Zr2RuLiN (P4/mmm), Li and Ru on each other's sites, charge: 0 by ML-DFT-r2SCAN -> close anti-site pair energy 0.94 eV
Cu₈Ir₂Sc (C2/m, no. 12), Cu/Ir site exchange, charge: 0 by ML-DFT-r2SCAN -> close anti-site pair energy -0.18 eV
Co₂CuGe₂ (Pnma, no. 62), Cu/Co site exchange, charge: 0 by ML-DFT-r2SCAN -> close anti-site pair energy 0.32 eV
CuGe₃Y (P2/m, no. 10), Ge/Cu site exchange, charge: 0 by ML-DFT-r2SCAN -> close anti-site pair energy 1.04 eV
B₂FeNb₂ (Immm, no. 71), Fe/Nb site exchange, charge: 0 by ML-DFT-r2SCAN -> close anti-site pair energy 2.36 eV
Li₃O₄Sb (I4̄3m, no. 217), Li/Sb site exchange, charge: 0 by ML-DFT-r2SCAN -> close anti-site pair energy 2.95 eV
SSnZr (P1̄, no. 2), Sn/Zr site exchange, charge: 0 by ML-DFT-r2SCAN -> close anti-site pair energy 3.51 eV
Zr5PtSn3 (P63/mcm), Pt and Sn on each other's sites, charge: 0 by ML-DFT-r2SCAN -> close anti-site pair energy 1.42 eV